Estimates, from a fitted model

For each compound: ML-estimated linear expansion coefficient [10⁻⁶ K⁻¹]; ML-estimated bulk modulus K [GPa]; ML-estimated thermal conductivity [W/mK]; ML-estimated Young modulus [GPa]
ZnSn$_4$ 17.8, 49.1, 29.7, 58
HfMoGa$_4$ 10.8, 121, 12.9, 188
Fe$_{0.9934}$Ti$_{0.0016}$Ba$_{0.0002}$Mn$_{0.0028}$S$_{1.002}$ 18.2, 65, 5.4, 87
Al$_2$TeO$_6$ 5.3, 232, 28.0, 375
Mo$_3$Cl$_7$ 23.5, 16.9, 2.02, 22.9
RbNi$_2$I$_5$ 31.0, 14.4, 0.83, 19.0
MnCoGeO$_4$ 8.5, 153, 3.50, 150
CsNaLaAlS$_4$ 20.5, 30.7, 0.82, 40.3
Cd2Ge 18.5, 59, 12.1, 66
Lu$_2$Si$_2$S$_7$ 7.3, 57, 2.45, 70
Be$_2$PN$_{2.94}$Ge$_{0.06}$ 5.7, 225, 37.6, 417
In$_3$NiCl$_{11}$ 25.3, 15.7, 1.01, 22.5
LiF$_{0.75}$Cl$_{0.25}$ 37.2, 54, 4.44, 87
Y3Nb2CrO11 8.3, 172, 2.00, 207
PbWS4 14.3, 33.9, 1.29, 38.0
Al$_{1.044}$Ni$_{0.904}$Pt$_{0.0432}$Ga$_{0.0048}$ 13.3, 161, 53, 190
Hg(CP)2 15.1, 20.1, 4.94, 29.0
B3 Ba4 Er1 O10 (Cm, No. 8) 11.4, 78, 1.58, 87
Mn$_3$Al$_2$Si$_{2.94}$Ge$_{0.06}$O$_{12}$ 6.3, 179, 3.84, 232
YCaSn 13.9, 52, 4.07, 84
K$_5$SbF$_8$ 33.5, 24.9, 0.93, 29.1
Na$_9$LiRh$_3$BrCl$_{18}$ 33.8, 22.3, 0.81, 25.5
Gd0.5Sm1.5Te3 14.3, 54, 0.75, 66
HCrS$_2$ 13.3, 52, 4.22, 81
SiZn$_2$ 13.6, 77, 8.5, 125
BaNi(GeO3)2 10.5, 86, 2.45, 110
SnInS 13.5, 36.1, 8.0, 43.9
K$_3$Na$_2$Sb$_2$H$_3$O$_9$ 22.2, 47.8, 1.73, 65
BaDy$_2$Al$_2$O$_7$ (No. 139) 9.1, 167, 3.40, 246